Neural-network predictions for known or invented materials (not simulated directly)

When beryllium silicon nitride(120) (space group #29) is calculated with ML-DFT-r2SCAN, the valence band maximum below the vacuum level is 5.89 eV.

We ran ML-DFT-r2SCAN on Ag2MgSiS4(001) (space group #121) and found that its valence band maximum below the vacuum level is 5.24 eV.

When the (110) surface of LiSrF3 (space group Pm-3m) is calculated with ML-DFT-r2SCAN, the valence band maximum below the vacuum level is 8.37 eV.

We ran ML-DFT-r2SCAN on ZnSc16Ge7Se32(100) (space group #215) and found that its valence band maximum below the vacuum level is 4.83 eV.

When the (-221) surface of In3MoO6 (space group P1) is calculated with ML-DFT-r2SCAN, the valence band maximum below the vacuum level is 4.68 eV.

When Na4Y3NpS8(0001) (space group #166) is calculated with ML-DFT-r2SCAN, the valence band maximum below the vacuum level is 1.96 eV.

We ran ML-DFT-r2SCAN on PbNbO4(10-10) (space group #173) and found that its valence band maximum below the vacuum level is 6.53 eV.

We ran ML-DFT-r2SCAN on lithium tungstate(2-10) (space group #2) and found that its valence band maximum below the vacuum level is 7.38 eV.

We ran ML-r2SCAN+rVV10 on LiNbTe2(21-30) (space group #194) and found that its valence band maximum below the vacuum level is 4.27 eV.

When BaSr2PbCl8(212) (space group #47) is calculated with ML-r2SCAN+rVV10, the valence band maximum below the vacuum level is 7.12 eV.

We ran ML-DFT-r2SCAN on germanium nitride(101) (space group #74) and found that its valence band maximum below the vacuum level is 5.69 eV.

We ran ML-DFT-r2SCAN on SrTa2Sb2O9(110) (space group #139) and found that its valence band maximum below the vacuum level is 6.40 eV.

When lithium zirconium nitride(10-10) (space group #186) is calculated with ML-DFT-r2SCAN, the valence band maximum below the vacuum level is 3.26 eV.

When the (100) surface of SiO2 (space group P41212) is calculated with ML-DFT-r2SCAN, the valence band maximum below the vacuum level is 7.56 eV.

When the (11-2) surface of Al6Bi4As5P5 (space group P1) is calculated with ML-r2SCAN+rVV10, the valence band maximum below the vacuum level is 5.10 eV.

We ran ML-r2SCAN+rVV10 on the (103) surface of Be4Te3Se (space group I-42m) and found that its valence band maximum below the vacuum level is 5.69 eV.

When the (01-1) surface of Na3LaTa3ZnAsO10 (space group P-1) is calculated with ML-r2SCAN+rVV10, the valence band maximum below the vacuum level is 4.11 eV.

We ran ML-r2SCAN+rVV10 on the (011) surface of RbAlBr3 (space group P21/c) and found that its valence band maximum below the vacuum level is 5.93 eV.

When NH4In4IBr4(111) (space group #81) is calculated with ML-DFT-r2SCAN, the valence band maximum below the vacuum level is 5.68 eV.

When ordered Ge0.5Si0.5C(120) (space group #26) is calculated with ML-DFT-r2SCAN, the valence band maximum below the vacuum level is 5.42 eV.

We ran ML-r2SCAN+U on CdAl4O7(001) (space group #15) and found that its valence band maximum below the vacuum level is 7.01 eV.

We ran ML-r2SCAN+rVV10 on Ni2HfO4(110) (space group #91) and found that its valence band maximum below the vacuum level is 5.01 eV.

We ran ML-DFT-r2SCAN on the (100) surface of Er8YSc7O24 (space group P-1) (remark: 4f levels left out) and found that its valence band maximum below the vacuum level is 5.95 eV.

When the (011) surface of Zn2ScTi2NbO10 (space group Pbcm) is calculated with ML-DFT-r2SCAN, the valence band maximum below the vacuum level is 6.86 eV.